Note: every value here is a machine-learned estimate of the named method's result; none was calculated or measured. Some random noise has been added.

When the Mo(110)/X1 oxyorthosilicate-type La2SiO5(-101) interface after the addition of P at 6.2 atoms per nm² (remark: not checked against measurements) is treated with surrogate r2SCAN, the film-substrate work of separation (including relaxation, with the impurity remaining on the surface where it is more stable) is 0.26 J/m2.
As for an overlayer of Bi(0001) on molybdenum disilicide-type MoSi2(110) with 1.1e15 Mg atoms per square centimetre at the buried interface (remark: this method has passed no lab check, and failed one on pairs that react), the work of separation after relaxation with surrogate r2SCAN+rVV10 comes out at 1.0 J/m².
For W(110) on α-cristobalite-type SiO2(111) with an amount of Cr equivalent to 0.40 ML between them (remark: not checked against measurements), the relaxed film-substrate work of separation at the surrogate r2SCAN level of theory is about 1.52 J/m².
With surrogate r2SCAN+rVV10, the relaxed film-substrate work of separation for Ti-ended Ti2GaC(0001) (211 MAX structure) coated with Sn(100), with Cl at a coverage of 1 ML at the boundary (remark: this method has passed no lab check, and failed one on pairs that react) is about 0.44 J/m2.
